Task: estimate the ML-r2SCAN meta-GGA result for amorphous silicon titanium oxide (Ti/(Si+Ti) = 0.21) (remark: a learned potential made the glass).
Answer: formation energy -2.9 eV/atom

Q: What does ML-r2SCAN meta-GGA give for AgInV2O6 (silver indium vanadium oxide) (C2/c, no. 15)?
A: The bulk modulus is 87 GPa.

Q: What does ML-r2SCAN meta-GGA give for a Ni3Pb electrode on HfO2, with 4.5 interfacial O atoms per nm² (remark: a learned potential made the glass)?
A: The unrelaxed work of separation is 1.9 J/m².

Task: estimate the ML-HSE06 hybrid DFT result for the (101) surface of NiPbF6 (nickel lead fluoride) (I-42m, no. 121) (from the bulk band edges).
Answer: ionization energy 10.6 eV

Q: What does ML-HSE06 hybrid DFT give for TlCd2O2(BO3) (C2/m, no. 12)?
A: The formation energy is -1.4 eV/atom.

Task: estimate the ML model of a dielectric-dependent hybrid + SOC result for NaSbO3/K0.5Ag0.5Ta0.5Nb0.5O3 on PrScO3(001) (remark: this method failed a lab check).
Answer: hole barrier from the first layer into the second -0.7 eV

Task: estimate the ML-r2SCAN+rVV10 with HSE06 band edges result for I4/mmm TiAl3(001) on P42/mnm SnO2(110) (remark: this method failed a lab check).
Answer: electron barrier -0.4 eV

Task: estimate the ML-r2SCAN+rVV10 result for a-TiZnTaOx (Ti:Zn:Ta = 76:15:9) (remark: a learned potential made the glass).
Answer: formation energy -3.1 eV/atom